A fitted model's guesses for materials that may not exist (not simulated directly):

crystal & symmetry & method & η$_{max}$ of an ideal 0.5 μm thick solar cell (direct transitions only) [%] \\
\hline
Ba$_2$MnTe$_3$ & Pnma & ML-r2SCAN+rVV10 shifted to the HSE06 gap & 11.0 \\
LiBiP$_2$S$_7$ & P2$_1$/c & ML-r2SCAN shifted to the HSE06 gap + SOC & 11.0 \\
Mg10H18N2SrO8 & R-3c & ML-r2SCAN+rVV10 shifted to the HSE06 gap & 0.0 \\
BaSrH$_4$Se$_4$O$_{16}$ & C2/c & ML-r2SCAN shifted to the HSE06 gap & 0.0 \\
CaCdBi$_2$F$_{10}$ & Pbcm & ML-r2SCAN shifted to the HSE06 gap & 0.0 \\
Ca$_{12}$AgV$_7$O$_{32}$ & P1 & ML-r2SCAN shifted to the HSE06 gap & 10.6 \\
B8TeSe3S8 & Imma & ML-r2SCAN+rVV10 shifted to the HSE06 gap & 8.9 \\
Li$_7$NbAs$_2$N$_2$ & P4$_2$/nmc & ML-r2SCAN shifted to the HSE06 gap & 13.4 \\
Fr2LiLuCl6 & Fm-3m & ML-r2SCAN+rVV10 shifted to the HSE06 gap & 0.0 \\
CsHg(HF$_2$)F$_4$ & P-1 & ML-r2SCAN shifted to the HSE06 gap & 7.0 \\
Fr$_6$SbO$_5$Cl & P2/m & ML-r2SCAN+rVV10 shifted to the HSE06 gap & 2.6 \\
CdAl2TiO6 & R3 & ML-r2SCAN+U shifted to the HSE06 gap & 0.0 \\